Surrogate-model predictions

Im-3m Cr(110)/P2/c InNbO4(010) interface / ML-estimated r2SCAN+rVV10 (remark: this method failed a lab check: work of separation) / interface separation energy: 2.57 J m⁻²
Cmcm ScGe2(010) on F-43m TiPtGe(100) / ML-estimated r2SCAN+rVV10 (remark: this method failed a lab check: work of separation) / interface separation energy: 2.67 J m⁻²
P63/mmc Ta3AlC2(0001) on I4/mcm Hf2Si(101) / ML-estimated r2SCAN+rVV10 / interface separation energy: 4.46 J m⁻²
I-4 Zr3Te(100) on Pm-3m Ti3AlN(100) / ML-estimated r2SCAN+rVV10 / interface separation energy: 2.86 J m⁻²
P-31c Ti3O(0001)/R-3m B(10-11) interface / ML-estimated r2SCAN+rVV10 (remark: this method failed a lab check: work of separation) / interface separation energy: 5.59 J m⁻²
Pm-3m HoRh(100)/P4/nmm ZrS(001) interface / ML-estimated r2SCAN+rVV10 / interface separation energy: 2.04 J m⁻²
CuZn(110) coating on HfGeO4(001) / ML-estimated r2SCAN+rVV10 (remark: this method failed a lab check: a work of adhesion's change between two substrates) / work of interfacial separation per unit area: 0.64 J m⁻²
P63/mmc PtSb(10-10) on Pm-3m LaMg(110) / ML-estimated r2SCAN+rVV10 / interface separation energy: 2.59 J m⁻²
Zr(0001) coating on Ta2Si(101) / ML-estimated r2SCAN+rVV10 (remark: this method has passed no lab check, and failed one on pairs that react) / work of interfacial separation per unit area: 4.09 J m⁻²
Fm-3m ZrB12(100) on Fd-3m YRh2(100) / ML-estimated r2SCAN+rVV10 / interface separation energy: 4.19 J m⁻²
In(101) on TiAl-ended Ti3AlN(001) (antiperovskite structure) / ML-estimated r2SCAN+rVV10 (remark: this method has passed no lab check, and failed one on pairs that react) / work of interfacial separation per unit area: 1.98 J m⁻²
Pm-3m Ti3InN(100)/P-4m2 InGaP2(112) [zincblende (110)] interface / ML-estimated r2SCAN+rVV10 (remark: this method failed a lab check: work of separation) / interface separation energy: 2.31 J m⁻²
P6/mmm YbSi2(11-20)/Im-3m V(100) interface / ML-estimated r2SCAN+rVV10 / interface separation energy: 3.6 J m⁻²
C2/m Pt3Si(11-1)/Cmcm Fe3Al2Si4(010) interface / ML-estimated r2SCAN+rVV10 / interface separation energy: 3.77 J m⁻²
P63/mmc Tc(10-10)/Pm-3m YMg(110) interface / ML-estimated r2SCAN+rVV10 / interface separation energy: 3.41 J m⁻²
Pm-3m NbRh3(100)/Fd-3m NdPt2(100) interface / ML-estimated r2SCAN+rVV10 / interface separation energy: 4.26 J m⁻²
Pnma YF3(111)/P42/mnm GeO2(100) interface / ML-estimated r2SCAN+rVV10 / interface separation energy: 0.62 J m⁻²
Pm-3m LiTl(111) on R-3m PdCoO2(0001) / ML-estimated r2SCAN+rVV10 / interface separation energy: 3.25 J m⁻²
Pm-3m Cu3Au(110)/Fm-3m LiBr(100) interface / ML-estimated r2SCAN+rVV10 (remark: this method failed a lab check: work of separation) / interface separation energy: 0.53 J m⁻²
I4/mcm Ta2Ni(211)/Fm-3m Yb(111) interface / ML-estimated r2SCAN+rVV10 / interface separation energy: 2.78 J m⁻²
I41md TaAs(001)/I-42d MgGeAs2(110) interface / ML-estimated r2SCAN+rVV10 (remark: this method failed a lab check: work of separation) / interface separation energy: 2.69 J m⁻²
Ca(111) coating on TaB(101) / ML-estimated r2SCAN+rVV10 (remark: this method has passed no lab check, and failed one on pairs that react) / work of interfacial separation per unit area: 2.3 J m⁻²
Fd-3m MgCu2(110) on Pnma ScAlO3(100) / ML-estimated r2SCAN+rVV10 (remark: this method failed a lab check: work of separation) / interface separation energy: 1.68 J m⁻²
Re(0001) coating on Ta2B(101) / ML-estimated r2SCAN+rVV10 (remark: this method has passed no lab check, and failed one on pairs that react) / work of interfacial separation per unit area: 5.08 J m⁻²